Compound  Symmetry  Functional  Remark  Result
amorphous SiO2/HfO2 with an oxide layer of 75% Ta and 25% U  -  ML-r²SCAN  a learned potential made the glass; this method failed a lab check; the HfO2 is largely crystalline  threshold shift -0.274 V
IrScNa2At4  P2/m  ML-r²SCAN  -  estimated band gap 0.85 eV
interface of In0.1875Ga0.8125As0.25Sb0.75 with In0.125Al0.6875Ga0.1875As0.4375Sb0.5625 (substrate: GaSb(001))  -  ML-HSE06+SOC  this method failed a lab check  electron barrier from the first layer into the second 0.59 eV
Nb3ScO9(10-1)  C2/c  ML-r²SCAN  -  surface energy 0.71 J/m²
Ti2Ir2SnS  I-42d  ML-r²SCAN  -  static permittivity 29.0
K2HgGeSe4  I-42m  ML-r²SCAN  -  energy of formation -0.85 eV per atom
La10Se19  P42/n  ML-r2SCAN+rVV10  -  shear modulus 38.5 GPa
amorphous Fe44N56  -  ML-r²SCAN  a learned potential made the glass; the modulus is about 15% above a fully relaxed glass's  Young's modulus 122 GPa